{"formula": "amorphous Y0.6Al0.4O1.5 on InAs", "xc": "ML-r²SCAN with hybrid band edges", "remark": "a learned potential made the glass; this method failed a lab check", "conduction band lineup (Y₀.₆Al₀.₄O₁.₅ measured from InAs) [eV]": 3.42}
{"formula": "amorphous Zr0.6Si0.4O2 on InGaAs2", "xc": "ML-r²SCAN with hybrid band edges", "remark": "a learned potential made the glass; this method failed a lab check", "conduction band lineup (Zr₀.₆Si₀.₄O₂ measured from InGaAs₂) [eV]": 3.05}
{"formula": "amorphous B0.6Ti0.4O1.46N0.16 on GaN", "xc": "ML-r²SCAN with hybrid band edges", "remark": "a learned potential made the glass; this method failed a lab check", "conduction band lineup (B₀.₆Ti₀.₄O₁.₄₆N₀.₁₆ measured from GaN) [eV]": 1.46}
{"formula": "amorphous Lu₀.₇Al₀.₃O₁.₅/GaN heterojunction", "xc": "ML-r²SCAN with hybrid band edges", "remark": "a learned potential made the glass; this method failed a lab check", "conduction band lineup (Lu₀.₇Al₀.₃O₁.₅ measured from GaN) [eV]": 1.67}
{"formula": "amorphous Hf2Ta2O9 on 3C-SiC", "xc": "ML-r²SCAN with hybrid band edges", "remark": "a learned potential made the glass; this method failed a lab check", "conduction band lineup (Hf₂Ta₂O₉ measured from 3C-SiC) [eV]": 1.72}
{"formula": "amorphous Sm0.8Ga0.2O1.29N0.14 on GaN", "xc": "ML-r²SCAN with hybrid band edges", "remark": "a learned potential made the glass; this method failed a lab check; 4f levels left out", "conduction band lineup (Sm₀.₈Ga₀.₂O₁.₂₉N₀.₁₄ measured from GaN) [eV]": 1.19}
{"formula": "amorphous Ta₀.₆Zn₀.₄O₁.₆₃N₀.₁₈/monolayer WSe₂ heterojunction", "xc": "ML-r²SCAN with hybrid band edges", "remark": "a learned potential made the glass; this method failed a lab check", "conduction band lineup (Ta₀.₆Zn₀.₄O₁.₆₃N₀.₁₈ measured from WSe₂) [eV]": 0.77}
{"formula": "amorphous Ti₀.₉Lu₀.₁O₁.₉₅/GaN heterojunction", "xc": "ML-r²SCAN with hybrid band edges", "remark": "a learned potential made the glass; this method failed a lab check", "conduction band lineup (Ti₀.₉Lu₀.₁O₁.₉₅ measured from GaN) [eV]": 0.64}
{"formula": "amorphous Sr₀.₆Zr₀.₄O₁.₄/GaN heterojunction", "xc": "ML-r²SCAN with hybrid band edges", "remark": "a learned potential made the glass; this method failed a lab check", "conduction band lineup (Sr₀.₆Zr₀.₄O₁.₄ measured from GaN) [eV]": 1.67}
{"formula": "amorphous Ti₀.₈Pr₀.₂O₁.₉/monolayer WSe₂ heterojunction", "xc": "ML-r²SCAN with hybrid band edges", "remark": "a learned potential made the glass; this method failed a lab check; 4f levels left out", "conduction band lineup (Ti₀.₈Pr₀.₂O₁.₉ measured from WSe₂) [eV]": 0.28}
{"formula": "amorphous Be₀.₈Hf₀.₂O₁.₂/4H-SiC heterojunction", "xc": "ML-r²SCAN with hybrid band edges", "remark": "a learned potential made the glass; this method failed a lab check", "conduction band lineup (Be₀.₈Hf₀.₂O₁.₂ measured from 4H-SiC) [eV]": 1.60}
{"formula": "amorphous LuNbO₄/GaN heterojunction", "xc": "ML-r²SCAN with hybrid band edges", "remark": "a learned potential made the glass; this method failed a lab check", "conduction band lineup (LuNbO₄ measured from GaN) [eV]": 1.07}
{"formula": "amorphous ZnZrO₃/4H-SiC heterojunction", "xc": "ML-r²SCAN with hybrid band edges", "remark": "a learned potential made the glass; this method failed a lab check", "conduction band lineup (ZnZrO₃ measured from 4H-SiC) [eV]": -0.13}
{"formula": "amorphous Be₀.₇Zn₀.₃O/GaN heterojunction", "xc": "ML-r²SCAN with hybrid band edges", "remark": "a learned potential made the glass; this method failed a lab check", "conduction band lineup (Be₀.₇Zn₀.₃O₁ measured from GaN) [eV]": 1.58}
{"formula": "amorphous Al₀.₅Sr₀.₅O₀.₇₆N₀.₃₃/4H-SiC heterojunction", "xc": "ML-r²SCAN with hybrid band edges", "remark": "a learned potential made the glass; this method failed a lab check", "conduction band lineup (Al₀.₅Sr₀.₅O₀.₇₆N₀.₃₃ measured from 4H-SiC) [eV]": 0.04}
{"formula": "amorphous Ga₀.₆Zr₀.₄O₁.₇/AlGaAs₂ heterojunction", "xc": "ML-r²SCAN with hybrid band edges", "remark": "a learned potential made the glass; this method failed a lab check", "conduction band lineup (Ga₀.₆Zr₀.₄O₁.₇ measured from AlGaAs₂) [eV]": 0.23}
{"formula": "amorphous Ba₀.₉Al₀.₁O₁.₀₅/Si heterojunction", "xc": "ML-r²SCAN with hybrid band edges", "remark": "a learned potential made the glass; this method failed a lab check", "conduction band lineup (Ba₀.₉Al₀.₁O₁.₀₅ measured from Si) [eV]": 0.93}
{"formula": "amorphous Al₀.₈Sc₀.₂O₁.₅/3C-SiC heterojunction", "xc": "ML-r²SCAN with hybrid band edges", "remark": "a learned potential made the glass; this method failed a lab check", "conduction band lineup (Al₀.₈Sc₀.₂O₁.₅ measured from 3C-SiC) [eV]": 2.66}
{"formula": "amorphous P₀.₇Sc₀.₃O₂.₂/monolayer WSe₂ heterojunction", "xc": "ML-r²SCAN with hybrid band edges", "remark": "a learned potential made the glass; this method failed a lab check", "conduction band lineup (P₀.₇Sc₀.₃O₂.₂ measured from WSe₂) [eV]": 2.07}
{"formula": "amorphous LaTaO₄/GaSb heterojunction", "xc": "ML-r²SCAN with hybrid band edges", "remark": "a learned potential made the glass; this method failed a lab check", "conduction band lineup (LaTaO₄ measured from GaSb) [eV]": 2.06}
{"formula": "amorphous Al₀.₆Nb₀.₄O₁.₉/GaAs heterojunction", "xc": "ML-r²SCAN with hybrid band edges, after melting in r²SCAN", "remark": "this method failed a lab check", "conduction band lineup (Al₀.₆Nb₀.₄O₁.₉ measured from GaAs) [eV]": 1.20}
{"formula": "amorphous La₀.₅Si₀.₅O₁.₅N₀.₁₇/SiGe heterojunction", "xc": "ML-r²SCAN with hybrid band edges", "remark": "a learned potential made the glass; this method failed a lab check", "conduction band lineup (La₀.₅Si₀.₅O₁.₅N₀.₁₇ measured from SiGe) [eV]": 2.66}
{"formula": "amorphous InO₁.₀₉N₀.₂₇/GaN heterojunction", "xc": "ML-r²SCAN with hybrid band edges", "remark": "a learned potential made the glass; this method failed a lab check", "conduction band lineup (In₁O₁.₀₉N₀.₂₇ measured from GaN) [eV]": -1.59}
{"formula": "amorphous Y₀.₇Zr₀.₃O₁.₄₁N₀.₁₆/4H-SiC heterojunction", "xc": "ML-r²SCAN with hybrid band edges", "remark": "a learned potential made the glass; this method failed a lab check", "conduction band lineup (Y₀.₇Zr₀.₃O₁.₄₁N₀.₁₆ measured from 4H-SiC) [eV]": 0.07}